Estimates for ideal, clean interfaces

Crystal & Functional & Remark & Result \\
\hline
tetragonal Cu2ZnGeS4(001)/tetragonal SnO2(110) junction & ML-estimated r2SCAN+rVV10 & - & ideal work of separation (W_sep) 0.6 J/m² \\
monoclinic InTaO4(010)/orthorhombic SrBi2Ta2O9(100) junction & ML-estimated r2SCAN+rVV10 & - & ideal work of separation (W_sep) 1.3 J/m² \\
cubic UO3(110)/trigonal MgAl2C2(0001) junction & ML-estimated r2SCAN+rVV10 & - & ideal work of separation (W_sep) 1.3 J/m² \\
Pm-3n Nb3Te(110) on R-3m Sb2Te3(0001) & ML-estimated r2SCAN+rVV10 & this method failed a lab check: work of separation & ideal work of separation (W_sep) 2.5 J/m² \\
rhombohedral Ba3Nb2O8(0001)/tetragonal HfO2(101) junction & ML-estimated r2SCAN+rVV10 & - & ideal work of separation (W_sep) 0.6 J/m² \\
Fm-3m NaBr(110) on R-3m RbHoS2(10-14) & ML-estimated r2SCAN+rVV10 & - & ideal work of separation (W_sep) 0.4 J/m² \\
cubic Rb2O(111)/cubic PbF2(110) junction & ML-estimated r2SCAN+rVV10 & - & ideal work of separation (W_sep) 0.6 J/m² \\
P4/nmm CuMnAs(001) on Fm-3m KF(100) & ML-estimated r2SCAN+rVV10 & this method failed a lab check: work of separation & ideal work of separation (W_sep) 0.5 J/m² \\
hexagonal MnAs(10-10)/orthorhombic SnWO4(010) junction & ML-estimated r2SCAN+rVV10 & this method failed a lab check: work of separation & ideal work of separation (W_sep) 0.5 J/m² \\
Pmmn TaNi3(010) on P42/mnm MgF2(101) & ML-estimated r2SCAN+rVV10 & this method failed a lab check: work of separation & ideal work of separation (W_sep) 1.1 J/m² \\
Ca(001) on MoSi-ended Mo3Si(001) (A15 structure) & ML-estimated r2SCAN+rVV10 & this method has passed no lab check, and failed one on pairs that react & separation work 2.2 J/m² \\
orthorhombic YSi(010)/orthorhombic Y3Ge5(001) junction & ML-estimated r2SCAN+rVV10 & - & ideal work of separation (W_sep) 2 J/m² \\
rhombohedral GaF3(0001)/trigonal CaMg2N2(0001) junction & ML-estimated r2SCAN+rVV10 & - & ideal work of separation (W_sep) 0.9 J/m² \\
hexagonal LaCu2(0001)/trigonal HfSe2(0001) junction & ML-estimated r2SCAN+rVV10 & this method failed a lab check: work of separation & ideal work of separation (W_sep) 1.4 J/m² \\
SnO2(100) covered by Bi(0001) & ML-estimated r2SCAN+rVV10 & this method failed a lab check: a work of adhesion's change between two substrates & separation work 0.5 J/m² \\
hexagonal Ru(0001)/monoclinic GdNbO4(010) junction & ML-estimated r2SCAN+rVV10 & this method failed a lab check: work of separation & ideal work of separation (W_sep) 1.1 J/m² \\
Pnma PbBr2(001) on Fm-3m ZrO2(111) & ML-estimated r2SCAN+rVV10 & - & ideal work of separation (W_sep) 0.4 J/m² \\
AlF3(01−12) covered by In(101) & ML-estimated r2SCAN+rVV10 & this method failed a lab check: a work of adhesion's change between two substrates & separation work 0.3 J/m² \\
I4/mcm BaTe2(112) on F-43m CuBr(110) & ML-estimated r2SCAN+rVV10 & - & ideal work of separation (W_sep) 0.6 J/m² \\
Nb(110) on Ga2O3(100) (β-gallia structure) & ML-estimated r2SCAN+rVV10 & this method failed a lab check: a work of adhesion's change between two substrates & separation work 1.7 J/m² \\
cubic Rb2Te(110)/orthorhombic SiB3(010) junction & ML-estimated r2SCAN+rVV10 & - & ideal work of separation (W_sep) 1.2 J/m² \\
Im-3m Cr(111) on I4/mcm Ni2B(110) & ML-estimated r2SCAN+rVV10 & - & ideal work of separation (W_sep) 5.5 J/m² \\
orthorhombic Ir2Si(001)/cubic Nb3Sn(100) junction & ML-estimated r2SCAN+rVV10 & - & ideal work of separation (W_sep) 4.4 J/m² \\
tetragonal WSi2(001)/orthorhombic IrSi(101) junction & ML-estimated r2SCAN+rVV10 & - & ideal work of separation (W_sep) 3.4 J/m² \\